Values estimated by a neural network for real and hypothetical materials.

ML-r2SCAN+rVV10 run on La6As3SeS2 (C2/m) finished: ħω_p = 3.87 eV